{"formula": "Hf3Si on amorphous HfO2", "xc": "ML-r²SCAN", "remark": "a learned potential made the glass", "unrelaxed work of separation [J/m²]": 3.50}
{"formula": "Cu₂SiS₃", "sg": "Cmc2₁", "case": "point defect Al(Si)", "xc": "ML-r²SCAN with HSE06 band edges", "remark": "further charges may be stable", "transition level above valence band (0/-1) [eV]": 0.11}
{"formula": "tricopper silicide (Cu₃Si)", "sg": "I4/mmm", "xc": "ML-r²SCAN, quasi-harmonic to first order", "mean linear thermal expansion at 300 K by r2SCAN [10⁻⁶/K]": 16.8}
{"formula": "amorphous Al₂O₃-P₂O₅ (41 mol% P₂O₅, balance Al₂O₃)", "xc": "ML-r²SCAN+rVV10", "remark": "a learned potential made the glass", "density [g/cm³]": 2.68}
{"formula": "NaGe3Ir4Pt", "sg": "Cm", "case": "(100) surface", "xc": "ML-GGA-PBEsol", "surface energy [J/m2]": 1.15}
{"formula": "C₂₀H₁₆Br₂", "sg": "P1̄", "xc": "ML-HSE", "estimated band gap [eV]": 3.62}
{"formula": "CaB₂SnO₆", "sg": "R3̄", "case": "at 300 K", "xc": "ML-r²SCAN", "isotopically pure lattice thermal conductivity [W/(m K)]": 11.3}
{"formula": "P4/nmm BaHBr(001) on P-3m1 CaCd2Sb2(10-11)", "xc": "ML-r²SCAN+rVV10", "remark": "this method failed a lab check", "work of separation [J/m²]": 0.34}
{"formula": "HfTi2Mn", "sg": "F-43m", "xc": "ML-r²SCAN", "mean linear thermal expansion at 300 K [ppm/K]": 9.1}
{"formula": "amorphous Zn₀.₇₆W₀.₁₈Ga₀.₀₆O₁.₃₉", "xc": "ML-r²SCAN+rVV10", "remark": "a learned potential made the glass", "Young's modulus [GPa]": 73}
{"formula": "Cu₂PdF₈", "sg": "P2₁/c", "xc": "ML-r²SCAN", "static dielectric constant": 6.06}
{"formula": "NaGeAsO5", "sg": "C2/c", "case": "(22-1) surface", "xc": "ML-r²SCAN", "ionization energy [eV]": 7.12}